1. Li(110)/HfSiO4(101) interface: ML-r2SCAN+rVV10 (remark: this method failed a lab check) work of separation 1.54 J/m2
2. B0.267C0.5N0.233:H glass (14 at.% H, density 3.148 g/cm³): ML-r2SCAN+rVV10 (remark: a learned potential made the glass) Young's modulus 610 GPa
3. In0.3125Al0.6875P0.5Sb0.5/Mg0.5Zn0.5Se heterojunction grown on InP(001): ML-HSE06 with spin–orbit coupling (remark: this method failed a lab check) VBO (first layer relative to the second layer) 1.42 eV
4. Sr4AsS3 (Cmmm): ML-r2SCAN, from the Fermi surface directionally averaged Drude plasma energy 1.54 eV
5. hexagonal perovskite Ta4Ba5O15, point defect Cl_O: ML-r2SCAN with HSE06 band edges (remark: further charges may be stable) (0/-) level relative to the valence band maximum 4.53 eV
6. Ca2Cr2Mo (Cmcm), (023)-oriented surface: ML-r²SCAN E_vac − E_F 2.98 eV
7. amorphous Ta89H11 at 2.099 g/cm³: ML-r2SCAN+rVV10 (remark: a learned potential made the glass) Young's modulus 147 GPa
8. Nb18Ga17Ge3B6 (P321), Ge and Ga on each other's sites, charge: 0: ML-r²SCAN E_f (close antisite pair) 0.10 eV